KBeI3 in C2/m by ML-r2SCAN shifted to the HSE06 gap + spin-orbit coupling => estimated excess of the optical onset over the energy gap 0.204 eV
SrRe(AsO3)2 in C2/c by ML-r2SCAN+U shifted to the HSE06 gap => estimated excess of the optical onset over the energy gap 0.103 eV
C28H28CoN2O6 in P-1 by ML-r2SCAN shifted to the HSE06 gap => estimated excess of the optical onset over the energy gap 0.142 eV
LaHgVS4 in Imma by ML-r2SCAN shifted to the HSE06 gap => estimated excess of the optical onset over the energy gap 0.125 eV
Tb4SnS8 in F-43m by ML-r2SCAN shifted to the HSE06 gap (remark: 4f levels left out) => estimated excess of the optical onset over the energy gap 0.221 eV
Y2PuO6 in Immm by ML-r2SCAN shifted to the HSE06 gap => estimated excess of the optical onset over the energy gap 0.235 eV
Rb2MgHgAs2 in P-4m2 by ML-r2SCAN+rVV10 shifted to the HSE06 gap => estimated excess of the optical onset over the energy gap 0.070 eV
Cs4UFeP3O15 in Imma by ML-r2SCAN shifted to the HSE06 gap => estimated excess of the optical onset over the energy gap 0.067 eV
Ni2LaCu2TaO8 in P4/mmm by ML-r2SCAN shifted to the HSE06 gap => estimated excess of the optical onset over the energy gap 0.595 eV
Fr2CuAuBr6 in I4/mmm by ML-r2SCAN+rVV10 shifted to the HSE06 gap => estimated excess of the optical onset over the energy gap 0.041 eV
GaNbO4 in Cmmm by ML-r2SCAN shifted to the HSE06 gap => estimated excess of the optical onset over the energy gap 1.029 eV
Sr2PaWO6 in Fm-3m by ML-r2SCAN+U shifted to the HSE06 gap => estimated excess of the optical onset over the energy gap 0.504 eV
SrFe2O2(SbO4)2 in C2/m by ML-r2SCAN+U shifted to the HSE06 gap => estimated excess of the optical onset over the energy gap 0.126 eV
C6H12N6O10Zn in P1 by ML-r2SCAN+rVV10 shifted to the HSE06 gap => estimated excess of the optical onset over the energy gap 0.055 eV
BaMg2P2 in I4/mcm by ML-r2SCAN shifted to the HSE06 gap => estimated excess of the optical onset over the energy gap 0.598 eV
KN4O8 in C2/m by ML-r2SCAN+U shifted to the HSE06 gap => estimated excess of the optical onset over the energy gap 0.069 eV
Y3PO7 in Cmcm by ML-r2SCAN shifted to the HSE06 gap => estimated excess of the optical onset over the energy gap 0.544 eV
AgCrS4 in P2/m by ML-r2SCAN shifted to the HSE06 gap => estimated excess of the optical onset over the energy gap 0.439 eV
GeSb2S4 in R-3m by ML-r2SCAN+rVV10 shifted to the HSE06 gap => estimated excess of the optical onset over the energy gap 0.257 eV
CsPbScCl6 in Cm by ML-r2SCAN+U shifted to the HSE06 gap => estimated excess of the optical onset over the energy gap 0.058 eV
Ba4Te3Se3S4 in P21/c by ML-r2SCAN+rVV10 shifted to the HSE06 gap => estimated excess of the optical onset over the energy gap 0.309 eV
Y4Zr3O12 in I-4m2 by ML-r2SCAN shifted to the HSE06 gap => estimated excess of the optical onset over the energy gap 0.441 eV
ScYO3 in Pnma by ML-r2SCAN shifted to the HSE06 gap + spin-orbit coupling => estimated excess of the optical onset over the energy gap 0.158 eV
K2CsScF6 in R-3 by ML-r2SCAN shifted to the HSE06 gap => estimated excess of the optical onset over the energy gap 0.208 eV